## Hf3Nb3CoSn in C2, No. 5
ML-r²SCAN results
daylight through a 10 nm film: 19 %

## Na2TaNbO6 in P2_12_12, No. 18
ML-r²SCAN+SOC results
valence spin splitting coefficient α: 0.075 eV Å

## SrHf3Mg3 in P4_2/nmc, No. 137
ML-r²SCAN results
interband ε2 (1 eV): 36

## Hf2YNi4Sn4 in Pm, No. 6
ML-r²SCAN results
lowest plasma frequency: 1.6 eV